Zn3InGaO6 (space group R3m)
functional: an ML model of an optimally tuned hybrid with spin-orbit coupling
predicted E_gap: 3.58 eV